ML estimates for real and hypothetical materials

According to ML-DFT (r2SCAN), the C_Hf–Hf_C double antisite in Ta$_2$Hf$_3$C$_5$ (No. 71) (charge: 0) has a total energy change on exchanging the positions of two nearby atoms of 13.40 eV.
At the ML-HSE06 + SOC level, the MgS$_{0.8125}$Se$_{0.1875}$–AlAs$_{0.5625}$P$_{0.4375}$ heterointerface on GaAs(110) (remark: this method failed a lab check) shows a valence band offset ΔE$_v$ (positive if lower in AlAs$_{0.5625}$P$_{0.4375}$) of -1.87 eV.
At the ML-DFT (r2SCAN) level, NiMnTaTi (No. 216) shows a ħω_p of 3.19 eV.
According to ML-HSE06 + SOC, the Hg$_{0.3125}$Mg$_{0.6875}$S–Ge heterointerface on Si$_{0.96875}$Sn$_{0.03125}$(110) (remark: this method failed a lab check) has a conduction band offset ΔE$_c$ (positive if lower in Hg$_{0.3125}$Mg$_{0.6875}$S) of 0.22 eV.
According to ML-r2SCAN+rVV10 with HSE06 band edges, N on Te's site in Ag2GeTe2S (Cmc21) (in the growth that favours it most) (remark: further charges may be stable) has a formation energy ΔE$_f$ with the Fermi level at the center of the bandgap of 3.11 eV.
According to ML-r2SCAN+rVV10 with HSE06 band edges, tetragonal AgAlTe$_2$(101) deposited on rhombohedral BaNiF$_6$(10$\bar{1}$0) has a valence band offset ΔE$_v$ (positive if lower in BaNiF$_6$) of 3.40 eV.
At the ML model of the study of adsorption in HSE06+D4 (starting from r2SCAN's structures) level, In$_3$Pd$_2$Sc$_3$ (10$\bar{1}$0) (No. 189) shows a HSE06-D4 adsorption energy of CO of -1.87 eV.
According to ML-r2SCAN+rVV10, C28H40O2 (P-1) has a ΔE$_f$ of -0.14 eV per atom.
At the ML-DFT (r2SCAN) level, MgAg$_2$F$_4$ (100) (No. 65) (from the bulk band edges) shows an ionization potential (IP) of 6.27 eV.
At the ML-r2SCAN with HSE06 band edges level, HfB$_2$ on Ge(110) (remark: this method failed a lab check) shows an n-SBH of 0.46 eV.
At the ML-r2SCAN+rVV10 level, C2H12Br4HgNb2O (P21/m) shows a valence-band hole effective mass of 3.5 m_e.
At the ML-DFT (r2SCAN) level, MoCuCsS$_4$ (No. 82) shows an ε$_∞$ (r2SCAN) of 5.32.